Surrogate-model predictions

estimated r2SCAN+rVV10 run on BaSnO3 (110)/Ca3WO6 (10-1) interface finished: ideal work of separation (W_sep) = 2.68 J/m2
estimated r2SCAN+rVV10 run on Ta2C (10-10)/hexagonal CdS (10-10) interface (remark: this method failed a lab check: work of separation) finished: ideal work of separation (W_sep) = 2.62 J/m2
estimated r2SCAN+rVV10 run on CoAl (110)/Ga2AsP (001) [zincblende (100)] interface (remark: this method failed a lab check: work of separation) finished: ideal work of separation (W_sep) = 1.92 J/m2
estimated r2SCAN+rVV10 run on MgAl2Se4 (0001)/Ag2BaGeS4 (100) interface finished: ideal work of separation (W_sep) = 0.23 J/m2
estimated r2SCAN+rVV10 run on Ho (10-10)/Na3AgO2 (001) interface (remark: this method failed a lab check: work of separation) finished: ideal work of separation (W_sep) = 2.29 J/m2
estimated r2SCAN+rVV10 run on Bi12GeO20 (100)/K2PtS2 (001) interface finished: ideal work of separation (W_sep) = 0.53 J/m2
estimated r2SCAN+rVV10 run on PtCoO2 (01-12)/NaNO3 (0001) interface (remark: this method failed a lab check: work of separation) finished: ideal work of separation (W_sep) = 0.58 J/m2
estimated r2SCAN+rVV10 run on Cu2ZnSnS4 (100)/La4Ti3O12 (10-14) interface finished: ideal work of separation (W_sep) = 1.4 J/m2
estimated r2SCAN+rVV10 run on Tb (0001)/AlN (0001)A interface (remark: this method failed a lab check: work of separation) finished: ideal work of separation (W_sep) = 3.87 J/m2
estimated r2SCAN+rVV10 run on CrB4 (100)/BaCu2O2 (001) interface (remark: this method failed a lab check: work of separation) finished: ideal work of separation (W_sep) = 3.37 J/m2
estimated r2SCAN+rVV10 run on Si (110)/CaZnF4 (001) interface finished: ideal work of separation (W_sep) = 1.07 J/m2
estimated r2SCAN+rVV10 run on PbTe (110)/SnO2 (100) interface finished: ideal work of separation (W_sep) = 0.87 J/m2
estimated r2SCAN+rVV10 run on Ni3S2 (01-12)/Ag (100) interface finished: ideal work of separation (W_sep) = 1.91 J/m2
estimated r2SCAN+rVV10 run on HfC (100)/ThTe (110) interface finished: ideal work of separation (W_sep) = 1.6 J/m2
estimated r2SCAN+rVV10 run on ZrC (100)/KLaTe2 (10-14) interface (remark: this method failed a lab check: work of separation) finished: ideal work of separation (W_sep) = 0.6 J/m2
estimated r2SCAN+rVV10 run on BaSO4 (100) (baryte structure) with a Tl (0001) overlayer (remark: this method failed a lab check: a work of adhesion's change between two substrates) finished: separation work = 0.42 J/m2
estimated r2SCAN+rVV10 run on ThRh3 (110)/Hf5Ge3 (10-10) interface finished: ideal work of separation (W_sep) = 5.46 J/m2
estimated r2SCAN+rVV10 run on Ti5Al2C3 (0001)/Ta3AlC2 (0001) interface finished: ideal work of separation (W_sep) = 5.28 J/m2
estimated r2SCAN+rVV10 run on Pm-3m ThRh3(111) on P63/mmc InSe(0001) (remark: this method failed a lab check: work of separation) finished: ideal work of separation (W_sep) = 1.48 J/m2
estimated r2SCAN+rVV10 run on SrCaSn (001)/ZrCl2 (0001) interface finished: ideal work of separation (W_sep) = 0.26 J/m2
estimated r2SCAN+rVV10 run on P63/mmc Mg(10-10) on Fm-3m ZrB12(111) finished: ideal work of separation (W_sep) = 3.97 J/m2
estimated r2SCAN+rVV10 run on ZnSe (111)B/CaIn2P2 (0001) interface finished: ideal work of separation (W_sep) = 1.07 J/m2
estimated r2SCAN+rVV10 run on Fe (100)/MnO2 (100) interface (remark: this method failed a lab check: work of separation) finished: ideal work of separation (W_sep) = 2.74 J/m2
estimated r2SCAN+rVV10 run on Pt2Si (101)/Er (10-11) interface finished: ideal work of separation (W_sep) = 3.97 J/m2
estimated r2SCAN+rVV10 run on Au (111)/RbTbS2 (10-14) interface (remark: this method failed a lab check: work of separation) finished: ideal work of separation (W_sep) = 0.76 J/m2
estimated r2SCAN+rVV10 run on FePt (101)/Ag2F (10-10) interface finished: ideal work of separation (W_sep) = 1.75 J/m2
estimated r2SCAN+rVV10 run on TaN (11-20) (P-6m2)/RuP2 (010) interface (remark: this method failed a lab check: work of separation) finished: ideal work of separation (W_sep) = 3.69 J/m2
estimated r2SCAN+rVV10 run on Fm-3m AcH2(110) on I4/mmm WSi2(001) finished: ideal work of separation (W_sep) = 1.7 J/m2
estimated r2SCAN+rVV10 run on P21/m HfTe3(001) on Pnma SrRuO3(010) finished: ideal work of separation (W_sep) = 0.91 J/m2
estimated r2SCAN+rVV10 run on Pm-3m NdCd(110) on P4/nmm LaCuOS(001) (remark: this method failed a lab check: work of separation) finished: ideal work of separation (W_sep) = 2.16 J/m2
estimated r2SCAN+rVV10 run on NaH (100)/NdNbO4 (010) interface finished: ideal work of separation (W_sep) = 0.57 J/m2
estimated r2SCAN+rVV10 run on RbGeI3 (110)/BiInO3 (010) interface finished: ideal work of separation (W_sep) = 0.44 J/m2